Predictions of a model fitted to DFT for known or invented materials (not calculations)

ML-r²SCAN+rVV10 run on tin monoxide monolayer supported on Ti3C2Cl2 finished: unrelaxed work of separation W_sep = 0.19 J/m2
ML-r²SCAN+rVV10 run on titanium trisulfide monolayer supported on AuIn2(111) finished: unrelaxed work of separation W_sep = 0.55 J/m2
ML-r²SCAN+rVV10 run on h-BN monolayer supported on silver(111) finished: unrelaxed work of separation W_sep = 0.41 J/m2
ML-r²SCAN+rVV10 run on monolayer GeS on Cu(110) finished: unrelaxed work of separation W_sep = 1.72 J/m2
ML-r²SCAN+rVV10 run on bismuth oxybromide monolayer supported on Ti2CCl2 finished: unrelaxed work of separation W_sep = 0.23 J/m2
ML-r²SCAN+rVV10 run on MoSi2N4 monolayer supported on dicalcium nitride finished: unrelaxed work of separation W_sep = 0.88 J/m2
ML-r²SCAN+rVV10 run on WSSe monolayer (S side down) supported on aluminum(111) finished: unrelaxed work of separation W_sep = 0.39 J/m2
ML-r²SCAN+rVV10 run on h-BN monolayer supported on ruthenium(10-10) finished: unrelaxed work of separation W_sep = 0.74 J/m2
ML-r²SCAN+rVV10 run on palladium disulfide monolayer supported on rhodium ditelluride finished: unrelaxed work of separation W_sep = 0.32 J/m2
ML-r²SCAN+rVV10 run on platinum ditelluride monolayer supported on arsenic(0001) finished: unrelaxed work of separation W_sep = 0.30 J/m2
ML-r²SCAN+rVV10 run on monolayer ZrS3 on TiN(110) finished: unrelaxed work of separation W_sep = 2.94 J/m2
ML-r²SCAN+rVV10 run on lead iodide monolayer supported on indium(101) finished: unrelaxed work of separation W_sep = 0.26 J/m2
ML-r²SCAN+rVV10 run on zirconium nitride chloride monolayer supported on palladium(100) finished: unrelaxed work of separation W_sep = 0.57 J/m2
ML-r²SCAN+rVV10 run on α-In2Se3 monolayer (octahedral indium down) supported on HfSiS finished: unrelaxed work of separation W_sep = 0.33 J/m2
ML-r²SCAN+rVV10 run on hafnium diselenide monolayer supported on chromium(110) finished: unrelaxed work of separation W_sep = 1.88 J/m2
ML-r²SCAN+rVV10 run on hafnium disulfide monolayer supported on thallium(10-10) finished: unrelaxed work of separation W_sep = 0.50 J/m2
ML-r²SCAN+rVV10 run on bismuth oxybromide monolayer supported on PdBi2 finished: unrelaxed work of separation W_sep = 0.28 J/m2
ML-r²SCAN+rVV10 run on germanium selenide monolayer supported on palladium ditelluride finished: unrelaxed work of separation W_sep = 0.39 J/m2
ML-r²SCAN+rVV10 run on α-In2Se3 monolayer (tetrahedral indium down) supported on vanadium diselenide finished: unrelaxed work of separation W_sep = 0.24 J/m2
ML-r²SCAN+rVV10 run on tin diselenide monolayer supported on nickel monoaluminide (110) finished: unrelaxed work of separation W_sep = 4.49 J/m2
ML-r²SCAN+rVV10 run on MoSi2N4 monolayer supported on zirconium nitride (100) finished: unrelaxed work of separation W_sep = 0.74 J/m2
ML-r²SCAN+rVV10 run on hafnium disulfide monolayer supported on indium(001) finished: unrelaxed work of separation W_sep = 0.45 J/m2
ML-r²SCAN+rVV10 run on WSSe monolayer (S side down) supported on vanadium ditelluride finished: unrelaxed work of separation W_sep = 0.29 J/m2
ML-r²SCAN+rVV10 run on tungsten disulfide monolayer supported on copper(110) finished: unrelaxed work of separation W_sep = 0.97 J/m2
ML-r²SCAN+rVV10 run on monolayer MoSe2 on Ti2CCl2 finished: unrelaxed work of separation W_sep = 0.29 J/m2
ML-r²SCAN+rVV10 run on monolayer antimonene on Pb(100) finished: unrelaxed work of separation W_sep = 0.38 J/m2
ML-r²SCAN+rVV10 run on antimonene monolayer supported on scandium(0001) finished: unrelaxed work of separation W_sep = 3.53 J/m2
ML-r²SCAN+rVV10 run on molybdenum disulfide monolayer supported on indium(101) finished: unrelaxed work of separation W_sep = 0.46 J/m2
ML-r²SCAN+rVV10 run on molybdenum diselenide monolayer supported on palladium(111) finished: unrelaxed work of separation W_sep = 1.32 J/m2
ML-r²SCAN+rVV10 run on monolayer GeS on Ru(0001) finished: unrelaxed work of separation W_sep = 2.50 J/m2
ML-r²SCAN+rVV10 run on monolayer TiS3 on HfSiS finished: unrelaxed work of separation W_sep = 0.33 J/m2
ML-r²SCAN+rVV10 run on gallium selenide monolayer supported on Ti3C2Cl2 finished: unrelaxed work of separation W_sep = 0.23 J/m2